The standard ML-estimated energy of formation of ScPu is -0.26 eV per atom. The standard ML-estimated energy of formation of Cs3Am4Cl3O15 is -2.10 eV per atom. The standard ML-estimated energy of formation of LiUS2O8 (P63/mmc) is -1.82 eV per atom.